Task: estimate the ML-DFT (r2SCAN) result for the (010) surface plane of orthorhombic PON (phosphoryl nitride) (Pca21).
Answer: ionization potential (IP) 9.30 eV

Task: estimate the ML-r2SCAN+rVV10 result for the (110) surface plane of monoclinic Zn3Mg6As6P2 (C2/c).
Answer: surface energy 0.80 J m-2

Q: What does ML-DFT (r2SCAN) give for orthorhombic PtIrCoTi (Pmmm)?
A: The elastic shear modulus is 135 GPa.

Q: What does ML-r2SCAN+rVV10 give for the (021) surface plane of monoclinic NbO10N3 (P21/c)?
A: The surface energy is 0.18 J m-2.

Task: estimate the ML-DFT (r2SCAN) result for amorphous WO3–SiO2–La2O3 (66.7 mol% WO3, 30.8 mol% SiO2, 2.6 mol% La2O3) (remark: a learned potential made the glass).
Answer: static k value 8.3

Task: estimate the ML-DFT (r2SCAN) result for MgCdZr2N4 (Pc).
Answer: high-frequency dielectric constant ε_∞ (r2SCAN) 6.72

Q: What does ML-DFT (r2SCAN) give for tetragonal Ti4GeAl3 (P4/mmm)?
A: The predicted E_g is 0.00 eV.

Task: estimate the ML-RPBE result for the (0001) surface plane of hexagonal Rh3Si (P63/mmc).
Answer: O adsorption energy (RPBE) 0.53 eV